Machine-learning estimates, not calculations

monoclinic HfO2, Mo_Hf-F_i pair by surrogate HSE06 -> binding energy with the Fermi level at the conduction band's bottom -0.31 eV